Machine-learned estimates follow: all values approximate what the named method would give, and none is a calculation or measurement. Some random noise has been added.

Based on surrogate HSE06, the association energy (energy released on pairing, with all species neutral) for the first-neighbour pair formed by interstitial Hf and the Sb-on-N substitution in bulk hexagonal BN is estimated at 0.51 eV.
Here the defect-pair binding energy for hexagonal La2O3 with the H interstitial sitting right next to one Ti atom in place of a host La atom (remark: all defects neutral) is given by surrogate HSE06 as about 1.7 eV.
Using surrogate HSE06, we find that the neutral complex binding energy for a pair of adjacent defects in zinc-blende ZnTe comprising the As-on-Te substitution and one C atom in place of a host Zn atom is 1.9 eV.
Within the surrogate HSE06 approximation, the pair dissociation energy (energy needed to split the neutral pair into isolated neutral defects) for the nearest-neighbour configuration of one Au atom adsorbed on the sheet and S occupying one Mo site in monolayer MoTe2 takes the value 1.8 eV.
What does surrogate HSE06 give for the pair stabilization energy (energy saved by combining two neutral defects into a neutral complex) of the Bi-on-As substitution adjacent to one Bi atom in place of a host As atom in zinc-blende AlAs? 0.0 eV.
With surrogate HSE06, the defect binding energy (pair and separate parts all uncharged, positive means bound) for the nearest-neighbour configuration of an extra S atom between lattice sites and the Cl-on-F substitution in CaF2 (Fm-3m) is -0.11 eV.
For one F atom in place of a host Mo atom as a nearest neighbour of one F atom adsorbed on the sheet in monolayer MoTe2, the neutral binding energy (referenced to the two isolated neutral defects, positive if pairing is favoured) expected from surrogate HSE06 is 1.71 eV.
According to surrogate HSE06, the neutral binding energy (referenced to the two isolated neutral defects, positive if pairing is favoured) for a complex of an extra Au atom between lattice sites and F substituting for O at nearest-neighbour separation in rutile TiO2 equals 1.2 eV.
Question: For the 1NN complex of one Na atom adsorbed on the sheet with a single Sb atom replacing Se in monolayer MoSe2 (remark: all defects neutral), what is the pairwise binding energy in surrogate HSE06? Answer: 1.64 eV.
Going by surrogate HSE06, the neutral binding energy (referenced to the two isolated neutral defects, positive if pairing is favoured) for a complex of Cl substituting for O and an interstitial Hf atom at nearest-neighbour separation in SnO2 should be -0.69 eV.
Going by surrogate HSE06, the binding energy for one Te atom in place of a host N atom with one N atom in an interstitial position as its nearest neighbour in AlN (remark: all defects neutral) should be about 3.51 eV.
For a system consisting of the Na_i defect paired with the Na_i defect at nearest-neighbour distance in wurtzite AlN (remark: all defects neutral), the surrogate HSE06 binding energy is 2.3 eV.
Surrogate HSE06 puts the pair dissociation energy (energy needed to split the neutral pair into isolated neutral defects) for the nearest-neighbour configuration of a single Co interstitial and one Mn atom in place of a host Zn atom in ZnO (P63mc) at 1.4 eV.
The predicted binding energy (cost of moving the two defects far apart, all species neutral) for a complex of Cu on the Mo sublattice and the Mo monovacancy at nearest-neighbour separation in monolayer MoS2, using surrogate HSE06, is 0.5 eV.
